# Output of a DFT surrogate for materials that may not exist

[ML-hybrid DFT (HSE06)] monoclinic Ba3Ca2Ge2N6 (C2/c): predicted minimum direct band gap = 2.74 eV
[ML-DFT (r2SCAN)] GdNb3O9 (P21/m): mean sound velocity vm = 3.98 km/s